Properties predicted by machine learning (not calculations).

Crystal & Symmetry & Functional & Result \\
\hline
hexagonal LaGa₂ (0001) covered by B2 HoMg (100) & - & ML-r2SCAN+rVV10 & shortest distance across 2.85 Å \\
CuAgH₈N₈O₂ & R-3m & ML-r2SCAN+rVV10 & gap slope with pressure -53 meV/GPa \\